1. AgIn2Y2 [Cmmm, no. 65], V_{In}^{0}, μ_In at the In-rich limit: ML-r²SCAN+rVV10 formation energy E_f 1.85 eV
2. Co2GeNi (111) surface [Cmcm, no. 63]: ML-r²SCAN vacuum work function 4.61 eV
3. amorphous Zr48In36Te16: ML-r²SCAN (remark: a learned potential made the glass) ε_s 19.7
4. AgInS4Si [I-4, no. 82], Ag_{In}: ML-r²SCAN with HSE06 band edges (remark: further charges may be stable) trap level E_t − E_v (0/-) 1.00 eV
5. As2NbPd7 [P4/nmm, no. 129]: ML-r²SCAN ΔE_f -0.37 eV atom⁻¹
6. cubic perovskite NaO3Sb: ML-r²SCANh ε_s 19.6
7. Ag4Ba3Bi6In6 [I4mm, no. 107]: ML-r²SCAN+rVV10 free-carrier plasma frequency 3.34 eV
8. single-layer PtSe2 supported on TiC(100): ML-r²SCAN+rVV10 with HSE06 band edges (remark: this method failed a lab check) Schottky barrier Φ_n 0.65 eV
9. Ba2MnO6Pb [P63/mmc, no. 194]: ML-HSE estimated energy gap 2.30 eV
10. Ba3La2Nb2O15Ti2 [P-3m1, no. 164]: ML-r²SCAN ε_s 99
11. S [P3121], (10-10) surface: ML-r²SCAN+rVV10 VBM depth below vacuum 5.83 eV
12. Ge5Si11 [P1, no. 1], W_{Ge}, in the growth environment that most promotes this defect: ML-r²SCAN with HSE06 band edges (remark: further charges may be stable) defect formation enthalpy with the Fermi energy at midgap 3.65 eV
13. N3Sc4Zn [P63/mmc, no. 194], V_{Zn}^{0}, μ_Zn at the Zn-rich limit: ML-r²SCAN formation energy E_f 1.24 eV
14. LiN3Si2 [Cmc21, no. 36], Se_{N}, in the growth environment that most promotes this defect: ML-r²SCAN with HSE06 band edges (remark: further charges may be stable) defect formation enthalpy with the Fermi energy at midgap 3.70 eV
15. P-6m2 MoP(10-10) on P6322 BaAl2O4(0001): ML-r²SCAN+rVV10 (remark: this method failed a lab check) ideal work of separation (W_sep) 1.04 J m⁻²
16. crystalline Ru3Pb on amorphous HfO2 with 4.5 O/nm² between them: ML-r²SCAN (remark: a learned potential made the glass; this method failed a lab check) effective metal work function 5.09 eV
17. RhPb2 on AlGaSb2(001): ML-r²SCAN energy per unit interface area 0.39 J m⁻²
18. O5S2TaTi7 [Pmm2, no. 25]: ML-r²SCAN estimated energy gap 0.00 eV
19. single-layer SnSe2 supported on Cu(100): ML-r²SCAN+rVV10 work of adhesion W_adh for rigid separation 3.07 J m⁻²
20. C13H14ClNO7S [P-1]: ML-HSEsol estimated energy gap 3.67 eV
21. amorphous (Y2O3)0.562(HfO2)0.438: ML-r²SCAN (remark: a learned potential made the glass) ε_s 19.0
22. La7Mo8O24 [P1, no. 1]: ML-r²SCAN+U effective mass (holes) 6.9 m_0
23. CdSSe4Zn4 [Imm2, no. 44], N_{Se}, in the growth environment that most promotes this defect: ML-r²SCAN with HSE06 band edges (remark: further charges may be stable) defect formation enthalpy with the Fermi energy at midgap 2.01 eV
24. GeOsRu2Si3Te [P-3, no. 147]: ML-r²SCAN shear modulus G 81 GPa
25. Re3Sc2Zr (10-10) surface [P63/mmc, no. 194]: ML-r²SCAN vacuum work function 3.42 eV
26. H3SeTa [P2/c, no. 13]: ML-r²SCAN+rVV10 isotopically pure average lattice thermal conductivity at room temperature (r2SCAN, BTE) 11.5 W/(m·K)
27. Ba2GaGeP [P21/m, no. 11], V_{Ge}, in the growth environment that most promotes this defect: ML-r²SCAN+rVV10 with HSE06 band edges (remark: further charges may be stable) defect formation enthalpy with the Fermi energy at midgap 1.25 eV
28. ZrPd5As2 [Immm]: ML-r²SCAN shear modulus G 40.4 GPa
29. AgVO3·H2O [Pnma, no. 62], Cl_{O}: ML-r²SCAN+rVV10 with HSE06 band edges (remark: further charges may be stable) trap level E_t − E_v (+/0) 1.83 eV
30. Al2C3Y2 [P-6, no. 174]: ML-r²SCAN free-carrier plasma frequency 1.14 eV
31. SrMgZn2Ga [I4mm]: ML-r²SCAN estimated energy gap 0.00 eV
32. CuAu(101) on top of Ta-terminated tungsten carbide-structured TaN(10−11): ML-r²SCAN+rVV10 (remark: this method failed a lab check) separation work 3.59 J m⁻²